{"formula": "PAs", "sg": "R3m", "case": "(01-15) surface", "xc": "ML-DFT (LDA)", "surface energy [J/m2]": 0.54}
{"formula": "amorphous Se0.6Ge0.25In0.15", "xc": "ML-DFT (r2SCAN)", "remark": "a learned potential made the glass", "static dielectric constant": 14.6}
{"formula": "YMnFeO4(11-2) slab", "sg": "#10", "xc": "ML-DFT (r2SCAN)", "ionization energy [eV]": 4.17}
{"formula": "Cu9Sn6Sb2", "sg": "#164", "xc": "ML-r²SCAN+rVV10", "estimated band gap [eV]": 0.00}